These calculated values have been blurred a little, so none is exact.

In approximate HSE06, the segregation energy (from the interior of GaAs) associated with a substitutional Be impurity (Ga or In site) at the In0.5Ga0.5P/GaAs(001) interface (1.56×10¹⁴/cm²) is about 0.01 eV.
The approximate r²SCAN+rVV10 work of separation for the Ga-terminated 211 MAX-structured Ti2GaC (0001)/CuZn (110) interface is about 3.04 J/m².
The approximate HSE06 + SOC hole barrier from the first layer into the second for MgSe/Zn0.6875Cd0.3125S0.25Te0.75 on MgSe(110) is about -1.74 eV.
Approximate HSE06 | a substitutional Mg impurity (Al or Ga site) at the Al0.25Ga0.75As/GaAs(001) interface (1.56×10¹⁴/cm²) | segregation energy (from the interior of Al0.25Ga0.75As) | about 0.0 eV
We report the approximate HSE06 segregation energy (from the interior of Al0.25Ga0.75N) for a substitutional Be impurity (Al or Ga site) at the Al0.25Ga0.75N/GaN(0001) interface (2.85×10¹⁴/cm²) as about 0.01 eV.
For the CdO (100) [Fm-3m]/PrNbO4 (110) [C2/c] interface (remark: 4f levels left out), the valence offset (film less substrate) at the approximate r²SCAN+rVV10 with HSE06 band edges level of theory is 0.9 eV.
The entry for the I impurity in Pd at T = 600 K records the approximate r²SCAN segregation energy at the deepest site as about -1.25 eV.
